These calculated values have been blurred a little, so none is exact.

In the case of the Si-doped W Σ5(310) GB (tight-site substitution), the segregation energy per defect from approximate DFT-r2SCAN is about 0.13 eV.
If approximate r²SCAN (Ansatz, relaxing) is used for the Si-doped Ir Σ5(310) GB (tight-site substitution), the resulting segregation energy per defect is about -0.12 eV.
Approximate DFT-r2SCAN | the Σ17(223) Co GB with N_i at site 1 | segregation energy per defect | -0.49 eV
Note that the approximate r²SCAN (Ansatz, on a learned potential's structure, mesh ang: 32) segregation energy per defect for Rh Σ27(115) with H_i at site 2 and P_Rh at the tight GB site is -0.41 eV.
System: a (11-22) grain boundary in Ru with C in hole 2; functional: approximate DFT-r2SCAN; segregation energy per defect: about -0.1 eV.
Applied to Cu Σ3(110) twist GB (form 2) with S_i (site 3) + Cu vacancy (tight site), approximate r²SCAN (VASP, on a learned potential's structure, coarse mesh) gives the segregation energy per defect as about -1.10 eV.
Q: What is the approximate DFT-r2SCAN segregation energy per defect for a Σ = 5 (310) CSL boundary in W containing a monovacancy at the site of small atomic volume? A: about -3.53 eV.
With exchange and correlation described by approximate r²SCAN (Ansatz, relaxing), the segregation energy per defect for a Σ3(111) Cu grain boundary doped with C at interstitial position 3, with one vacancy on the large-volume Cu site and one on the small-volume Cu site (3-fold cell) is -0.4 eV.
Note on a Σ11(113) grain boundary in Rh with substitutional Si at the loose site: segregation energy per defect with approximate DFT-r2SCAN is about -0.3 eV.
Note on a Σ13(134) grain boundary in Cu with S in hole 1 and O in hole 2 and O for its tight atom: segregation energy per defect with approximate LDA (VASP, on a learned potential's structure) is -1.5 eV.
In the approximate DFT-r2SCAN description of the O-segregated Σ3(111) Mo GB (2-fold cell, interstitial site 1), the segregation energy per defect is -2.96 eV.
At the approximate DFT-r2SCAN level, the segregation energy per defect for a Σ11(113) GB in Ir with interstitial P (site 1) and substitutional H (compressed site) is -1.09 eV.
If approximate DFT-r2SCAN is used for a Σ19(331) grain boundary in Rh with N in hole 1, the resulting segregation energy per defect is -0.9 eV.
For the (10-14) ruthenium grain boundary containing an interstitial oxygen impurity in cavity 1, the segregation energy per defect expected from approximate r²SCAN (VASP, on a learned potential's structure, cutoff ev: 450, mesh ang: 32, semicore: True) is about -2.3 eV.
